Approximate values from a learned model.

* CaF12Sb2 (space group No. 2), fluorine self-interstitial (F_i): ML-HSE06 (remark: further charges may be stable) trap level E_t − E_v (0/1+) 1.61 eV
* Ga3Rh9Sc4Si2Ta8 (space group No. 26): ML-r2SCAN K_0 195 GPa
* amorphous B–Al–Zn–O (23.4 at.% B, 12.3 at.% Al, 5.3 at.% Zn and 58.9 at.% O): ML-r²SCAN+rVV10 (remark: a learned potential made the glass) energy of formation from the elements -2.63 eV/atom
* CaCl2(100) contacted by MoC(10-10): ML-r²SCAN+rVV10 with HSE06 band edges (remark: this method failed a lab check) Schottky barrier height for electrons 3.86 eV
* Ca2Cs2O6Te (space group No. 148), (10-14) slab: ML-r2SCAN IP 3.85 eV
* amorphous Hf–Lu–Si–Al–O (12.9 at.% Hf, 8.6 at.% Lu, 7.9 at.% Si, 6.5 at.% Al and 64.2 at.% O): ML-r²SCAN+rVV10 (remark: a learned potential made the glass) Young's modulus (Y) 118 GPa
* LiPd2Sn2 (space group No. 139), Sn_Pd–Pd_Sn double antisite, charge: 0: ML-r2SCAN antisite pair formation energy (nearby sites) 1.49 eV
* NbNi2Sb (space group No. 194): ML-r2SCAN plasma frequency 2.23 eV
* BaSe(100) deposited on Li2CN2(213), coincidence cell 2: ML-r²SCAN+rVV10 with HSE06 band edges hole barrier from BaSe into Li2CN2 0.81 eV
* amorphous Ba–La–O (31.5 at.% Ba, 14.8 at.% La and 53.7 at.% O): ML-r²SCAN+rVV10 (remark: a learned potential made the glass) Young's modulus (Y) 43.2 GPa
* Cs2GeSe3 (space group No. 12): ML-r²SCAN+rVV10 (remark: without LO-TO splitting) highest phonon wavenumber at q = 0 (without LO–TO splitting) 317 cm⁻¹
* Al13Mg7 (space group No. 164): ML-r2SCAN plasma frequency 5.66 eV